Output of a DFT surrogate for possibly hypothetical materials

ML-r2SCAN+rVV10 run on trigonal Ho2O2Se(01-11) grown on cubic PtGe2(110) (remark: this method failed a lab check) finished: work of separation = 0.79 J/m²
ML-r2SCAN meta-GGA run on Fe4PdPtRh12 in P-62m finished: bulk modulus = 238 GPa